tetragonal Ta₂RuPdSn₂ (I4̄2d, no. 122) / ML-r²SCAN / CBM effective mass: 0.53 m_0
amorphous Zr₀.₇₁Ta₀.₁₉W₀.₁O₂.₂ / ML-r2SCAN+rVV10 (remark: a learned potential made the glass) / per-atom formation energy: -3.36 eV/atom
amorphous Sb oxynitride with 36% N / ML-r²SCAN (remark: a learned potential made the glass) / ΔE_form: -1.11 eV/atom
Ba6Bi2NS (Fm-3m) / ML-r²SCAN / formation energy: -1.25 eV/atom
glassy ZrO2/Y2O3-doped SiO2 (14.7 mol% ZrO2 and 5.3 mol% Y2O3) / ML-r²SCAN (remark: a learned potential made the glass) / static relative permittivity: 6.21
monoclinic C₅H₃ClCuNSe (P2₁/c, no. 14), (100) slab, from the bulk band edges / ML-r2SCAN+rVV10 / ionization potential: 4.13 eV
film of SiO₂ on InAs / ML-r2SCAN with hybrid band edges (remark: a learned potential made the glass; this method failed a lab check) / conduction band discontinuity (SiO₂ minus InAs): 5.10 eV
amorphous Zr55Ni28Ti17 oxide / ML-r2SCAN+rVV10 (remark: a learned potential made the glass) / modulus of elasticity in tension: 132 GPa
tetragonal KNa₂BeSn₂H₇Os (P4₁22, no. 91) / ML-r2SCAN+rVV10 / mean linear CTE at room temperature: 25.3 ppm/°C
orthorhombic La₂CuMnS₅ (Cmc2₁, no. 36), (110) slab / ML-r²SCAN / surface energy γ: 0.61 J m-2
cubic Si (Im3̄m, no. 229), dilute Ga dopant / ML-r²SCAN / enthalpy of dissolution of the solute from its elemental form: 0.72 eV
amorphous Sb83Sc17 oxide / ML-r²SCAN (remark: a learned potential made the glass) / ΔE_form: -2.03 eV/atom
monoclinic Ba₅Sr₁₅Al₃ZnAu₁₆ (Pm, no. 6) / ML-r²SCAN / formation energy: -0.68 eV/atom
tetragonal LaCdAsO (P4/nmm, no. 129) / ML-r²SCAN / estimated VBM–CBM gap: 1.50 eV
amorphous Ga45In31Sn24 oxide / ML-r2SCAN+rVV10 (remark: a learned potential made the glass) / per-atom formation energy: -1.87 eV/atom
orthorhombic LiMg₂InTe₄ (Pmn2₁, no. 31) / ML-HSE06 / estimated VBM–CBM gap: 2.63 eV